{"compound": "Cs3Pb2(CO3)3I", "space_group": "C2/m", "method": "ML-r2SCAN", "max. phononic bandgap width [cm⁻¹]": 352}
{"compound": "MoMn2P4", "space_group": "#12", "method": "ML-r2SCAN", "max. phononic bandgap width [cm⁻¹]": 12}
{"compound": "HfF4", "space_group": "#84", "method": "ML-r2SCAN", "max. phononic bandgap width [cm⁻¹]": 30}
{"compound": "CsAgBr2", "space_group": "#129", "method": "ML-r2SCAN+rVV10", "max. phononic bandgap width [cm⁻¹]": 3}
{"compound": "SbO(VO4)", "space_group": "C2/c", "method": "ML-r2SCAN", "max. phononic bandgap width [cm⁻¹]": 169}
{"compound": "RbNaS", "space_group": "#129", "method": "ML-r2SCAN+rVV10", "max. phononic bandgap width [cm⁻¹]": 8}
{"compound": "HfPIr2PdAu", "space_group": "#62", "method": "ML-r2SCAN", "max. phononic bandgap width [cm⁻¹]": 95}
{"compound": "Li2VO(FO4)2", "space_group": "I4cm", "method": "ML-r2SCAN+U", "max. phononic bandgap width [cm⁻¹]": 587}
{"compound": "EuAl2Se4", "space_group": "#66", "method": "ML-r2SCAN+rVV10", "max. phononic bandgap width [cm⁻¹]": 74}
{"compound": "Sr2MgMn6As6", "space_group": "#14", "method": "ML-r2SCAN", "max. phononic bandgap width [cm⁻¹]": 5}
{"compound": "C4H8CuBr2O6", "space_group": "P21/c", "method": "ML-r2SCAN+rVV10", "max. phononic bandgap width [cm⁻¹]": 1408}
{"compound": "Mn2SiS4", "space_group": "#62", "method": "ML-r2SCAN", "max. phononic bandgap width [cm⁻¹]": 91}